compound	space group	method	result
orthorhombic MoRh$_{5}$Pt$_{6}$	Cmcm, No. 63	ML-r2SCAN meta-GGA	density 16.9 g/cm³
monoclinic Y$_{3}$VN$_{4}$O	Cc, No. 9	ML-r2SCAN meta-GGA	Young's modulus 182 GPa